ML estimates for possibly hypothetical materials

## Nd7 O16 Sr6 in I4̄3d
ML-DFT-r2SCAN results
bulk modulus K: 100 GPa

## a-Ge₂₆As₇Se₆₇
ML-r2SCAN with HSE06's shift results
remark: a learned potential made the glass; this method failed a lab check
predicted optical gap E_opt from Tauc extrapolation: 1.67 eV

## SrSi/c-BN (110) Schottky contact
ML-r2SCAN with HSE06 band edges results
remark: this method failed a lab check
φ_Bn: 1.58 eV

## cubic CdSe (110)/rhombohedral SrZrN₂ (101̄4) heterointerface
ML-r2SCAN+rVV10 with HSE06 band edges results
valence band offset ΔE_v (positive if lower in SrZrN₂): -0.75 eV